Nd6Y2Ni2S15 [Cm] | ML-DFT-r2SCAN | phonon contribution to the Helmholtz free energy (T = 100 K): 32 meV/atom
Mg3Au2Cd [P-3m1] | ML-DFT-r2SCAN | phonon contribution to the Helmholtz free energy (T = 100 K): 19 meV/atom
SrYSb2O5 [P4/nmm, No. 129] | ML-r2SCAN+U | phonon contribution to the Helmholtz free energy (T = 100 K): 48 meV/atom
BaPtBiO6 [P312, No. 149] | ML-DFT-r2SCAN | phonon contribution to the Helmholtz free energy (T = 100 K): 54 meV/atom
SrMoF6 [R-3, No. 148] | ML-r2SCAN+U | phonon contribution to the Helmholtz free energy (T = 100 K): 40 meV/atom
Ba3ZrNi2O9 [P-3m1] | ML-r2SCAN+U | phonon contribution to the Helmholtz free energy (T = 100 K): 53 meV/atom
Y2W3O9 [I23, No. 197] | ML-DFT-r2SCAN | phonon contribution to the Helmholtz free energy (T = 100 K): 64 meV/atom
CuZnMnSnSe4 [I-4, No. 82] | ML-r2SCAN+rVV10 | phonon contribution to the Helmholtz free energy (T = 100 K): 17 meV/atom
NaPB6 [Cmce, No. 64] | ML-DFT-r2SCAN | phonon contribution to the Helmholtz free energy (T = 100 K): 109 meV/atom
CrHf2S6 [C2/m] | ML-r2SCAN+rVV10 | phonon contribution to the Helmholtz free energy (T = 100 K): 37 meV/atom
Ca2VO3 [P-3m1, No. 164] | ML-r2SCAN+U | phonon contribution to the Helmholtz free energy (T = 100 K): 59 meV/atom
K2SmP2S7 [C2, No. 5] | ML-r2SCAN+rVV10 | phonon contribution to the Helmholtz free energy (T = 100 K): 38 meV/atom
RbThIO6 [P6_322, No. 182] | ML-DFT-r2SCAN | phonon contribution to the Helmholtz free energy (T = 100 K): 59 meV/atom
Zn2YPaO6 [P2_1/c, No. 14] | ML-DFT-r2SCAN | phonon contribution to the Helmholtz free energy (T = 100 K): 53 meV/atom
YZn [Pm-3m, No. 221] | ML-DFT-r2SCAN | phonon contribution to the Helmholtz free energy (T = 100 K): 14 meV/atom
K2S2 [Immm, No. 71] | ML-r2SCAN+rVV10 | phonon contribution to the Helmholtz free energy (T = 100 K): 22 meV/atom